# Values estimated by a neural network for possibly hypothetical materials (not first-principles results)

| Crystal | Symmetry | Case | Theory | Remark | Charge-state transition level (+/0) referenced to the VBM [eV] |
|---|---|---|---|---|---|
| Ba3 Mo2 O9 | R-3c | O_i center | ML-r2SCAN with HSE06 band edges | further charges may be stable | 1.3 |
| Ga2 Ge1 O5 | Pnma | Ga_i center | ML-HSE06 | further charges may be stable | 4.6 |
| Bi1 Rh1 S1 | P213 | H_i center | ML-r2SCAN with HSE06 band edges | further charges may be stable | 0.9 |
| As3 In4 P1 | P-43m | Se_P center | ML-DD-RSH-CAM | further charges may be stable | 0.7 |
| BaSi2O2N2 | Pbcn | P on Si's site | ML-HSE06 | further charges may be stable | 4.4 |
| YGaO2Te | P21/m | Te vacancy | ML-r2SCAN with HSE06 band edges | further charges may be stable | 0.8 |
| Ba1 C8 Ca1 Te1 | R3c | Te_C center | ML-HSE06 | further charges may be stable | 0.9 |
| aluminum nitride | P63mc | Te_N center | ML-HSE06 | further charges may be stable | 4.9 |
| Ca18 Ga4 O35 Sn3 V2 | P4nc | Sn_Ca center | ML-r2SCAN with HSE06 band edges | further charges may be stable | 2.5 |
| Ca1 Mg3 N4 Si1 | I41/a | P_Si center | ML-r2SCAN with HSE06 band edges | further charges may be stable | 3.5 |
| CsNaTe | P4/nmm | Sb on Te's site | ML-r2SCAN+rVV10 with HSE06 band edges | further charges may be stable | 0.4 |
| Hf3 O8 Ti1 | P-1 | Hf_i center | ML-r2SCAN with HSE06 band edges | further charges may be stable | 4.0 |
| foordite tin niobate | - | Ga_Nb center | ML-r2SCAN with HSE06 band edges | further charges may be stable | 0.4 |
| Rb2Li14Pb3O14 | Immm | O vacancy | ML-r2SCAN with HSE06 band edges | further charges may be stable | 1.9 |
| Ge1 In2 S2 | P-3m1 | S_In center | ML-r2SCAN with HSE06 band edges | further charges may be stable | 0.2 |
| molybdenum diselenide | R3m | F_Se center | ML-r2SCAN+rVV10 with HSE06 band edges | further charges may be stable | 0.7 |